PtPdZn₃ (Cm, #8) by ML-PBEsol => states at Fermi level 0.277 per eV per atom
TlSeCl₅ (C2, #5) by ML-r2SCAN+U+rVV10 => Young's modulus 15.3 GPa
Al2Yb2Si3 (Cmcm) by ML-r2SCAN => elastic constant (C13) 45 GPa
La₂Y₃Sb₅Rh₅ (P2₁3, #198) by ML-r2SCAN+rVV10 => cohesive energy with spin-orbit coupling 5.27 eV/atom
LaAuPu (P6₃mc, #186) by ML-r2SCAN => interband ε2 (0.5 eV) 65
Ba₂Nb₃HP₆O₂₂ (P1̄, #2) by ML-r2SCAN+U => transverse sound speed 2.93 km/s
Ba₂Ge₃Si (Imm2, #44) by ML-r2SCAN => least unscreened plasma energy over polarisations 2.44 eV
Ba₇In₇AuF₃₂ (Pnma, #62) by ML-r2SCAN => net moment 0.000 μB per atom